## amorphous Ta-La-Bi-O (cation ratio Ta:La:Bi = 69:22:9)
ML-r2SCAN+rVV10 results
remark: a learned potential made the glass
formation energy: -3.11 eV atom⁻¹